# A fitted model's guesses for materials that may not exist

Q: What does ML-r2SCAN+U, with HSE06's ε∞ give for monoclinic Rb<sub>4</sub>NiFe<sub>3</sub>(PO<sub>4</sub>)<sub>4</sub> (Pm)?
A: The static ε<sub>r</sub> is 8.